{"compound": "Y7Sc24MoO48", "space_group": "R-3", "method": "ML-r2SCAN", "shear modulus [GPa]": 79}
{"compound": "La3TiNi4", "space_group": "P4/mmm", "method": "ML-r2SCAN", "shear modulus [GPa]": 21.2}
{"compound": "KNbTe2", "space_group": "Cm", "method": "ML-r2SCAN+rVV10", "shear modulus [GPa]": 25.0}
{"compound": "Th2TiO6", "space_group": "C2/c", "method": "ML-r2SCAN", "shear modulus [GPa]": 59}
{"compound": "Ba3CaIrO6", "space_group": "C2/c", "method": "ML-r2SCAN", "shear modulus [GPa]": 44.9}
{"compound": "LiGaSnSe4", "space_group": "I-4", "method": "ML-r2SCAN+rVV10", "shear modulus [GPa]": 16.1}
{"compound": "Mg3TiO5", "space_group": "C2/c", "method": "ML-r2SCAN", "shear modulus [GPa]": 93}
{"compound": "K3Zn6GaCo2Se4O8", "space_group": "P-1", "method": "ML-r2SCAN+U+rVV10", "shear modulus [GPa]": 18.0}
{"compound": "ScPaC2", "space_group": "R-3m", "method": "ML-r2SCAN", "shear modulus [GPa]": 93}
{"compound": "Hf3V2Ge3", "space_group": "P63/mcm", "method": "ML-r2SCAN", "shear modulus [GPa]": 90}
{"compound": "Y3Al6ZnCoPt13", "space_group": "R-3m", "method": "ML-r2SCAN", "shear modulus [GPa]": 71}
{"compound": "Hg(C5H3O2N2)(N3)", "space_group": "P21/c", "method": "ML-r2SCAN+D4", "shear modulus [GPa]": 6.4}
{"compound": "NbCr2NiF14", "space_group": "P3", "method": "ML-r2SCAN+U+rVV10", "shear modulus [GPa]": 27.3}
{"compound": "potassium astatide", "space_group": "Fm-3m", "method": "ML-r2SCAN", "shear modulus [GPa]": 6.2}
{"compound": "Ag2CdSiTe4", "space_group": "I-4", "method": "ML-r2SCAN", "shear modulus [GPa]": 14.4}
{"compound": "SrGaGe", "space_group": "P3m1", "method": "ML-r2SCAN", "shear modulus [GPa]": 39.1}
{"compound": "pyrochlore In2Ir2O7", "method": "ML-PBEsol", "shear modulus [GPa]": 89}
{"compound": "Na3In4AgSe6S2", "space_group": "P-1", "method": "ML-r2SCAN", "shear modulus [GPa]": 12.8}
{"compound": "HfPt2Ag", "space_group": "P4/mmm", "method": "ML-r2SCAN", "shear modulus [GPa]": 70}
{"compound": "CaV8Ga5Si3C7", "space_group": "R3m", "method": "ML-r2SCAN", "shear modulus [GPa]": 106}
{"compound": "SnSeTe", "space_group": "Imma", "method": "ML-PBEsol", "shear modulus [GPa]": 16.1}
{"compound": "NiAu7As16", "space_group": "P1", "method": "ML-r2SCAN", "shear modulus [GPa]": 28.6}
{"compound": "C12H24MgN10Te8", "space_group": "P-1", "method": "ML-r2SCAN+rVV10", "shear modulus [GPa]": 6.2}
{"compound": "Sr8Ag3Au", "space_group": "R-3m", "method": "ML-r2SCAN+rVV10", "shear modulus [GPa]": 8.5}